Surrogate-model predictions

When tin hopping between interstitial positions in zircon-type ZrSiO4 (net charge 0) is calculated with ML-predicted r²SCAN, the migration barrier is 0.43 eV.
We ran estimated HSE06 on Sb on Sn's site next to Te on O's site in rutile SnO2 in P42/mnm (remark: shallow levels aren't counted) and found that its (+5/+7) level relative to the valence band maximum is 0.26 eV.